## Ir$_2$P on top of GaP(100)
ML-r2SCAN with HSE06 band edges results
remark: this method failed a lab check
φ$_{Bn}$: 1.16 eV